Rough figures, taken from calculations and perturbed at random.

For the boron dopant replacing silicon at film site 2, next to 4 Ti and 2 Si atoms, in sample 14 of an amorphous Ti$_{0.50}$Si$_{0.50}$ contact to silicon, the approximate HSE06+SOC segregation energy ΔE$_{seg}$ vs. bulk is -1.4 eV.
The segregation energy ΔE$_{seg}$ vs. bulk that approximate r²SCAN (VASP, relaxed) assigns to In for Si in plane 3 (site 2, with 4 Si as neighbours) at a contact of amorphous Ti0.50Si0.50 on Si, sample 10 is -0.95 eV.
At the approximate r²SCAN (Ansatz, on VASP's structure, k points: 4) level, the segregation energy ΔE$_{seg}$ vs. bulk for the As-on-Si defect in atomic layer 4 (site 1, next to 4 Si atoms) of the Si/amorphous Ti$_{0.50}$Si$_{0.50}$ junction, sample 3 is 0.02 eV.
In this work, the segregation energy ΔE$_{seg}$ vs. bulk for As for Ge in the film (site 3, with 1 Ti and 3 Si as neighbours) at a contact of amorphous Ti0.50(Si,Ge)0.50 on Si0.5Ge0.5, sample 7 at the approximate r²SCAN (VASP, unrelaxed, k points: 4) level is about -0.9 eV.
For the P-on-Si defect in atomic layer 3 (site 1, next to 4 Si atoms) of the Si/amorphous Pt$_{0.50}$Si$_{0.50}$ junction, sample 3, approximate HSE06+SOC gives the segregation energy ΔE$_{seg}$ vs. bulk as about -1.1 eV.
